Task: estimate the ML-HSE06 + SOC result for the interface of Al$_x$Ga$_{1-x}$N (x = 0.125) with In$_x$Al$_{1-x}$N (x = 0.3125) grown on GaN(0001) (remark: this method failed a lab check).
Answer: band offset CBM(In$_{0.3125}$Al$_{0.6875}$N) − CBM(Al$_{0.125}$Ga$_{0.875}$N) -0.35 eV

Q: What does ML-HSE06 + SOC give for the interface of Hg$_{0.25}$Zn$_{0.75}$S$_{0.5}$Te$_{0.5}$ with Al$_x$Ga$_{1-x}$P (x = 0.375) grown on ZnS$_{0.9375}$Te$_{0.0625}$(001) (remark: this method failed a lab check)?
A: The band offset CBM(Al$_{0.375}$Ga$_{0.625}$P) − CBM(Hg$_{0.25}$Zn$_{0.75}$S$_{0.5}$Te$_{0.5}$) is 0.23 eV.

Task: estimate the ML-HSE06 + SOC result for the interface of In$_{0.125}$Al$_{0.375}$Ga$_{0.5}$P with In$_{0.125}$Al$_{0.875}$As$_{0.6875}$P$_{0.3125}$ grown on GaAs(001) (remark: this method failed a lab check).
Answer: band offset CBM(In$_{0.125}$Al$_{0.875}$As$_{0.6875}$P$_{0.3125}$) − CBM(In$_{0.125}$Al$_{0.375}$Ga$_{0.5}$P) 0.05 eV

Q: What does ML-HSE06 + SOC give for AlAs0.875Sb0.125/GaP0.6875Sb0.3125 on InP(001) (remark: this method failed a lab check)?
A: The band offset CBM(GaP$_{0.6875}$Sb$_{0.3125}$) − CBM(AlAs$_{0.875}$Sb$_{0.125}$) is -0.05 eV.

Q: What does ML-HSE06 + SOC give for the interface of In$_x$Ga$_{1-x}$As (x = 0.875) with Hg$_x$Zn$_{1-x}$Se (x = 0.5) grown on In$_{0.125}$Al$_{0.875}$Sb(110) (remark: this method failed a lab check)?
A: The band offset CBM(Hg$_{0.5}$Zn$_{0.5}$Se) − CBM(In$_{0.875}$Ga$_{0.125}$As) is -0.05 eV.

Task: estimate the ML-HSE06 + SOC result for the interface of Al$_x$Ga$_{1-x}$P (x = 0.5) with AlAs$_{1-x}$P$_x$ (x = 0.75) grown on GaP(001) (remark: this method failed a lab check).
Answer: band offset CBM(AlAs$_{0.25}$P$_{0.75}$) − CBM(Al$_{0.5}$Ga$_{0.5}$P) -0.30 eV

Q: What does ML-HSE06 + SOC give for the interface of GaSb with GaP grown on InAs(001) (remark: this method failed a lab check)?
A: The band offset CBM(GaP) − CBM(GaSb) is -0.58 eV.

Q: What does ML-HSE06 + SOC give for the interface of In$_{0.8125}$Ga$_{0.1875}$As$_{0.3125}$P$_{0.6875}$ with In$_{0.25}$Ga$_{0.75}$As$_{0.5}$P$_{0.5}$ grown on AlAs(001) (remark: this method failed a lab check)?
A: The band offset CBM(In$_{0.25}$Ga$_{0.75}$As$_{0.5}$P$_{0.5}$) − CBM(In$_{0.8125}$Ga$_{0.1875}$As$_{0.3125}$P$_{0.6875}$) is 0.27 eV.